Rb2BaTi2O6 [I4/mmm, no. 139] by ML-r2SCAN (remark: without LO-TO splitting) → ω_max(Γ) 708 1/cm
MoAl32Sn7Sb16Te8 [P-42m, no. 111] by ML-r2SCAN+rVV10 → enthalpy of formation -0.17 eV/atom
Ba3ZnPtO6 [R-3c, no. 167] by ML-HSE06 → high-frequency relative permittivity 4.26
interface of AlxGa1−xAs (x = 0.75) with ZnxMg1−xS (x = 0.125) on AlAs0.1875P0.8125(001) by ML-HSE06+SOC (remark: this method failed a lab check) → conduction band offset Ec(Zn0.125Mg0.875S) − Ec(Al0.75Ga0.25As) 0.17 eV
monolayer α-In2Se3 (octahedral In down) on Fe(110) by ML-r2SCAN+rVV10 with HSE06 band edges (remark: this method failed a lab check) → Schottky barrier height for electrons 0.01 eV
Zn2SiO4 [I-42d], Cl on O's site by ML-r2SCAN with HSE06 band edges (remark: further charges may be stable) → charge-state transition level (0/1+) referenced to the VBM 4.73 eV
ScWCr3 [Cmcm, no. 63], (010) surface plane by ML-RPBE → O adsorption energy (RPBE) -2.50 eV
Fm-3m Ir(111) deposited on Pm-3m Cu3Au(110), coincidence cell 2 by ML-r2SCAN+rVV10 (remark: this method failed a lab check) → interfacial work of separation 3.89 J m-2
Cs5Nb2F4Cl9 [Immm, no. 71], missing fluorine atom (v(F)) by ML-DD-RSH-CAM (remark: further charges may be stable) → charge-state transition level (1-/0) referenced to the VBM 4.17 eV
BaO3 [Aea2], (010) surface, from the bulk band edges by ML-r2SCAN → IP 4.67 eV
monolayer GeS on WSi2(110) by ML-r2SCAN+rVV10 → unrelaxed work of adhesion 1.59 J m-2
Mn2Ru4IrGe [R-3m] by ML-r2SCAN → modulus of rigidity 128 GPa
Rh2Ni [Cmcm, no. 63], (100) surface plane by ML-r2SCAN → work function φ 4.84 eV
F-43m ZnS(100) deposited on Pbcn BiVO4(010) by ML-r2SCAN+rVV10 (remark: this method failed a lab check) → interfacial work of separation 0.78 J m-2
amorphous As37Te21Si11S31 by ML-r2SCAN+D3 (remark: a learned potential made the glass) → E_form -0.13 eV/atom
Ba3AlSe [Pm-3m, no. 221] by ML-r2SCAN+rVV10 → estimated bandgap energy 0.00 eV
Ta3In3Sn4H2S12 [F222, no. 22] by ML-r2SCAN+rVV10 → incompressibility 32.6 GPa
HfSnO4 [P2/c] by ML-r2SCANh (remark: without LO-TO splitting) → ω_max(Γ) 775 1/cm
Na3HBrF [P21/m] by ML-HSE06 → estimated bandgap energy 5.14 eV
Ca2Ir4GaP3 [P-4m2] by ML-r2SCAN → intraband plasma frequency 3.63 eV
VH5C3O4 [I4/mmm, no. 139] by ML-r2SCAN → conduction-band effective mass 6.9 mₑ
W(110) on B2O3(01−11) (trigonal boria structure) by ML-r2SCAN+rVV10 with HSE06 band edges → Schottky barrier height for electrons 3.37 eV
amorphous Zr85Co15 oxynitride with 22% N by ML-r2SCAN with HSE06's shift (remark: a learned potential made the glass; this method failed a lab check) → estimated optical gap E_opt from Tauc extrapolation 3.47 eV
TlCuAsSe3 [P21/c, no. 14] by ML-r2SCAN+rVV10 → modulus of rigidity 10.5 GPa